Learned estimates of DFT results for known or invented materials (not first-principles results)

Crystal  Theory  Remark  Formation energy per atom (ΔEf) [eV/atom]
amorphous Se74Y26 oxynitride with 14% N  ML-r²SCAN  a learned potential made the glass  -1.88
Ge9Si58Sb21Te12 glass (at.%)  ML-r²SCAN+D3  a learned potential made the glass  -0.05
(GeO2)0.974(Al2O3)0.026 glass  ML-r²SCAN  a learned potential made the glass  -2.14
(Y2O3)0.308(La2O3)0.274(SiO2)0.291(Ta2O5)0.128 glass  ML-r²SCAN  a learned potential made the glass  -3.47
(Ta2O5)0.389(SiO2)0.347(TiO2)0.264 glass  ML-r²SCAN  a learned potential made the glass  -2.90
Ge32Si12Sb18Te38 glass (at.%)  ML-r²SCAN+D3  a learned potential made the glass  0.07
As64Te36 glass (at.%)  ML-r²SCAN+D3  a learned potential made the glass  0.12
amorphous As32Se58S10  ML-r²SCAN+D3  a learned potential made the glass  -0.01
Si–Al–La–O glass (28.2 at.% Si, 3.8 at.% Al, 2.4 at.% La and 65.6 at.% O)  ML-r²SCAN  a learned potential made the glass  -2.99
Ge24As13Te26Se37 glass (at.%)  ML-r²SCAN+D3  a learned potential made the glass  -0.04
amorphous Si57Mg43 oxynitride with 19% N  ML-r²SCAN  a learned potential made the glass  -2.53
Si–Ta–O–N glass (20.8 at.% Si, 13.8 at.% Ta, 43.8 at.% O and 21.6 at.% N)  ML-r²SCAN  a learned potential made the glass  -2.20
(Al2O3)0.79(Sc2O3)0.21 glass  ML-r²SCAN  a learned potential made the glass  -3.23
amorphous Si77La23 oxynitride with 28% N  ML-r²SCAN  a learned potential made the glass  -2.53
Si10As18Se58S14 glass (at.%)  ML-r²SCAN+D3  a learned potential made the glass  -0.14
amorphous As65Al35 oxynitride with 5% N  ML-r²SCAN  a learned potential made the glass  -2.24